These calculated values have been blurred a little, so none is exact.

According to approximate hybrid DFT (HSE06), the (-1/-2) charge transition level above the VBM for the vacancy-vacancy pair (v_Ca–v_F) in fluorite CaF₂ equals 9.0 eV.
Using approximate hybrid DFT (HSE06), we find that the pair binding energy (positive means attraction) for P_Si⁺¹ + v_Si⁰ → (P_Si-v_Si)⁺¹ for the P-vacancy pair (P_Si–v_Si) in zircon-type HfSiO₄ (remark: P_Si–v_Si(+1) can rearrange into a lower defect; P_Si–v_Si can rearrange into a lower defect; v_Si(0) can rearrange into a lower defect; v_Si can rearrange into a lower defect) is about 0.35 eV.
Here the pair binding energy (positive means attraction) for E_F at the CBM for the F-P pair (F_C–P_Si) in 4H-SiC is given by approximate hybrid DFT (HSE06) as 2.08 eV.
Approximate hybrid DFT (HSE06) (0/-1) charge transition level below the CBM for a Ga substitutional on Ti in rutile TiO₂ (remark: sensitive to the host's soft mode): about 2.51 eV.
[approximate DFT (r2SCAN)] The E(impurity at interface) − E(impurity in bulk Si) for Cl as an interstitial at the interface of Si0.75Ge0.25 on Si(001) (1.69×10¹⁴ per cm²) (remark: the alloy is an ordered stand-in) is -0.07 eV.
The pair binding energy (positive means attraction) for Ge_Si⁰ + v_N⁻² → (Ge_Si-v_N)⁻² obtained with approximate PBE0 for the Ge-vacancy pair (Ge_Si–v_N) in beta-Si₃N₄ is 1.40 eV.
For reference, the approximate hybrid DFT (HSE06) (+1/0) charge transition level above the VBM for the B-Ga pair (B_Al–Ga_Al) in 2H-AlN is about -0.11 eV.
Here the (+2/0) charge transition level above the VBM for the F-Si pair (F_O–Si_Al) in rhombohedral perovskite LaAlO₃ (remark: at or just beyond a band edge in HSE06) is given by approximate hybrid DFT (HSE06) as about 5.54 eV.
For the interface of InP with Al₀.₂₅In₀.₇₅P on a (001) GaAs₀.₅₆₂₅Sb₀.₄₃₇₅ substrate, we find the approximate HSE06+SOC valence-band edge of InP above that of In₀.₇₅Al₀.₂₅P to be -0.2 eV.
Question: For interstitial Ti diffusion in zinc-blende ZnS (F4̄3m, #216, q = +2, unpaired electrons: 2), what is the migration barrier in all three dimensions in approximate DFT (r2SCAN)? Answer: 1.75 eV.
